Estimates, from a fitted model

# ML-estimated room-temperature thermal conductivity [W/(m K)]; ML-estimated coefficient of thermal expansion [×10⁻⁶ K⁻¹]; ML-estimated melting point [kelvin]
NdSSe₂O 1.4 15 1091
Gd₂.₉₃Pb₀.₀₇Fe₅O₁₂ 4.2 8 1856
CuIn₀.₆₈Pb₁.₃₂S₄ 0.9 13 950
Ca₅TmIn₂Ga₃O₁₄ 3.1 8 1956
Zn₀.₉Cd₀.₁P₂ 5.9 7.6 1176
LuNaO₈S₂ 2.5 15 1171
Ca₅Ga₂Sb₆ 1.4 16 1291
CeGe₃Pt₅ 8 11 1485